Estimated by a model fitted to DFT

## zirconium silicate in I4₁/amd, no. 141, Cl_O–Hf_Zr pair
surrogate HSE06 results
binding energy (Cl_O (q = -1) + Hf_Zr (q = -1) -> (Cl_O–Hf_Zr) (q = -2), energy released on pairing): 0.24 eV

## monoclinic ZrO2 in P21/c, In on Zr's site next to Ti on Zr's site
estimated HSE06 results
binding energy (In_Zr (q = 0) + Ti_Zr (q = 0) -> (In_Zr–Ti_Zr) (q = 0), energy released on pairing): 0.22 eV

## gallium phosphide, Ta_Ga–Te_P pair
ML-HSE06 results
binding energy (Ta_Ga (q = +1) + Te_P (q = +1) -> (Ta_Ga–Te_P) (q = +2), energy released on pairing): -0.21 eV

## 3C-silicon carbide, Cl_C–O_C pair
surrogate HSE06 results
binding energy (neutral pair from neutral constituents, energy released on pairing): 1.1 eV

## silicon, Naᵢ–Oᵢ pair
ML-HSE06 results
binding energy (Naᵢ (q = +1) + Oᵢ (q = 0) -> (Naᵢ–Oᵢ) (q = +1), energy released on pairing): 0.35 eV

## zinc oxide, P_Zn–Vac_O pair
ML-HSE06 results
binding energy (neutral pair from neutral constituents, energy released on pairing): 0.21 eV

## quartz-type germanium dioxide, S_O–Cᵢ pair
ML-estimated HSE06 results
binding energy (S_O (q = 0) + Cᵢ (q = +2) -> (S_O–Cᵢ) (q = +2), energy released on pairing): 0.48 eV

## indium phosphide, Ag_In–Fᵢ pair
ML-estimated HSE06 results
binding energy (neutral pair from neutral constituents, energy released on pairing): 0.81 eV